# A fitted model's guesses for possibly hypothetical materials (not calculations)

formula & symmetry & case & theory & remark & (0/+1) defect level above the top of the valence band [eV] \\
\hline
MgAl2GeAs4 & Pmn21 & O on As's site & ML-r²SCAN+rVV10 with HSE06 band edges & further charges may be stable & 0.5 \\